Approximate values: calculated results with some random noise added.

The Em along [0 1 0] for vacancy-mediated S diffusion on the O sublattice in monoclinic zirconium oxide (net charge 0) (remark: In HSE06, in the smaller cell, the end of a hop relaxed to below the form that HSE06's barrier counts from, so that barrier may be too low by about 0.1 eV), according to approximate HSE, is about 2.98 eV.
For N substituting for Ge at the interface between GaAs and the Ge(001) substrate (1.55×10¹⁴ per cm²), approximate HSE gives the segregation energy from bulk Ge as -0.44 eV.
The predicted ΔE relative to the closest pair (lowest found, q = +2, d = 4.68 Å) for the Cl_{Se}-Cl_{Se} complex in 2H-tungsten(IV) selenide (P63/mmc) (remark: Cl_Se–Cl_Se(+2) has its parts in two layers), using approximate r²SCAN, is about 0.29 eV.
The approximate r2SCAN+rVV10 with HSE06 band edges functional places the hole barrier from the film into the substrate for ZnAs(010) [Pbca] on top of InGaSb2(100) [P-4m2] [zincblende (110)] at about 0.0 eV.
When As- or P-site Bi at the In0.5Ga0.5As-on-InP(001) interface (0.72×10¹⁴ per cm²) is treated with approximate r²SCAN, the band offset shift (In0.5Ga0.5As − InP) is 0.00 eV.
For vacancy-mediated Re diffusion on the Co sublattice in hcp cobalt metal, the approximate r²SCAN energy of the highest saddle point for an impurity jump is 1.02 eV.
Note on the LaMg(110) [Pm-3m]/LaAlO3(10-14) [R-3c] interface (remark: this method failed a lab check: work of separation): interface separation energy with approximate r2SCAN+rVV10 is about 2.60 J/m2.
The approximate r²SCAN result for the energy of an interstitial at the interface relative to the main interface site of the Si0.75Ge0.25/Si(001) heterojunction with Li incorporated interstitially at the interface (1.69×10¹⁴ per cm²) (remark: the alloy is an ordered stand-in) is -0.02 eV.
The approximate r2SCAN+rVV10 number for the interface separation energy of I4/mmm WSi2(110) on P4/mmm CoPt(101) is 4.37 J/m2.
For Al- or Ga-site Si at the Al0.25Ga0.75N-on-GaN(0001) interface (2.85×10¹⁴ per cm²), approximate r²SCAN gives the partition energy E_part (in Al0.25Ga0.75N − in GaN) as -0.01 eV.
For a system consisting of vacancy-mediated F diffusion on the O sublattice in wurtzite zinc monoxide (singly positive), the approximate HSE energy of the highest saddle point for an impurity jump is 2.3 eV.
We consider the Sc_{Hf}-Y_{Hf} complex in monoclinic hafnium dioxide (P21/c) (remark: the host may rearrange around Sc_Hf–Y_Hf(+1)), for which the approximate HSE E(1+/0) - E_VBM is 1.0 eV.
Entry for Zr on Hf's site next to interstitial O in monoclinic HfO2 (P21/c): approximate HSE metastable E_CBM - E(0/1-) = about 3.05 eV.
Within approximate r²SCAN, the binding energy of the complex ((Hf_{Al}-Si_{Al})^{2+} formed from Hf_{Al}^{1+} + Si_{Al}^{1+}, > 0 is attractive) for the Hf_{Al}-Si_{Al} complex in wurtzite aluminium nitride (P63mc) comes to -0.66 eV.
The segregation energy per defect obtained with approximate r²SCAN for a (10-15) ruthenium grain boundary (form 2) containing an interstitial oxygen impurity at position 2 is -2.18 eV.
Modelling a substitutional gallium impurity at the a-Ti0.50(Si,Ge)0.50-on-Si0.5Ge0.5 contact (sample 3, atomic plane 2, Si site 2, first shell of 2 Ge and 2 Si) with approximate r2SCAN (VASP, relaxed), one finds that the E_seg relative to the bulk is -0.51 eV.
The predicted interface segregation energy with respect to a bulk-like site in Si0.75Ge0.25 for the Si0.75Ge0.25/Si(001) heterojunction with Cu incorporated interstitially at the interface (1.69×10¹⁴ per cm²) (remark: the alloy is an ordered stand-in), using approximate r²SCAN, is -0.11 eV.
Property: interface segregation energy with respect to a bulk-like site in In0.25Ga0.75N; system: In0.25Ga0.75N on (0001) GaN with C substitution for N at the interface (2.85×10¹⁴ per cm²); approximate HSE value: about -0.08 eV.
